Estimates, from a fitted model

ML-estimated total thermal conductivity [W/(cm K)]:
Br6Ca6GaH9 is 0.0154
CeCo4Sb12 is 0.0286
Ni7Pr2Pt4 is 0.264
LuNaO8W2 is 0.0285
Ca0.75Sr0.25F2 is 0.0418
Er4O12Pt13 is 0.145
SAg6I4 is 0.00173
Cd0.04Hg0.84Mg0.108Mn0.012Se is 0.0064
MgBiAu is 0.123
Cu3VTe3.88O0.12 is 0.0256
Mo6PrTe8 is 0.0137
F-43m HfCuBi is 0.129
RbPr2ReSO6 is 0.0159
BaO3 is 0.0158
CaNa4O6Se is 0.0187
Br3Cr2F6K3 is 0.0131